Machine-learning estimates, not calculations

Task: estimate the surrogate r²SCAN+rVV10 result for Fm-3m Ba2MgWO6(111) on P-3m1 MgBr2(0001).
Answer: work of separation 0.35 J/m²